GaPt electrode on amorphous ZrO₂, interfacial oxygen 2 nm⁻² | ML-r2SCAN (remark: a learned potential made the glass; this method failed a lab check) | WF_eff: 4.53 eV
KFeBiUO₇ (P2₁/m) | ML-r2SCAN | average lattice thermal conductivity κL at room temperature without isotope scattering (Boltzmann transport equation, r2SCAN): 1.89 W/(m K)
CaGeO3 (P4mm), Ca migration by the interstitial mechanism, charge: 2, path: the easiest | ML-r²SCAN on a learned potential's paths | activation barrier for hopping: 0.62 eV
Cu₂MgAs₂S₅ (Cm) | ML-HSE06 with spin-orbit coupling | predicted energy band gap: 1.29 eV
SrCa₃Ge₂ (Pmc2₁), Ga_{Ca} | ML-HSE06 (remark: further charges may be stable) | (1-/0) acceptor level above the valence band: 0.55 eV
LaMn₂Ga₅(100) surface (Immm) | ML-r2SCAN | vacuum work function: 4.13 eV
Tl₂LiDyBr₆(110) surface (Fm3̄m) | ML-r²SCAN+rVV10 | specific surface energy: 0.27 J/m²
BaMg₂Zr₂O₇ (I4/mmm) | ML-r2SCAN | predicted energy band gap: 3.69 eV
SiLaON glass (24 at.% Si, 16.7 at.% La, 32 at.% O and 27.3 at.% N) | ML-r²SCAN+rVV10 (remark: a learned potential made the glass) | density: 4.62 g/cm³
GaSi₈As₁₁Os₂Ru₂ (Pm) | ML-r2SCAN | ΔHf: -0.29 eV per atom
tin titanium aluminum oxide glass (Sn₀.₈₅Ti₀.₀₉Al₀.₀₆O₁.₉₇) | ML-r²SCAN+rVV10 (remark: a learned potential made the glass) | density: 6.23 g/cm³
Zr₁₀Pb₃Sn₃(213̄1) surface (P6̄2m) | ML-r2SCAN | vacuum work function: 3.97 eV
SiScON glass (35.2 at.% Si, 2.6 at.% Sc, 37.9 at.% O and 24.3 at.% N) | ML-r2SCAN (remark: a learned potential made the glass) | ΔE_form: -2.13 eV per atom
CuSb₃₁O₄₈ (P1) | ML-r²SCAN, quasi-harmonic to first order | mean linear thermal expansion coefficient at room temperature from r2SCAN: 13.1 ppm/°C
MgPt₃O₆(110) surface (Cmmm), from the bulk band edges | ML-r2SCAN | IP: 5.06 eV
La₃GaPd₁₂(211) surface (Im3̄m) | ML-r2SCAN | vacuum work function: 3.71 eV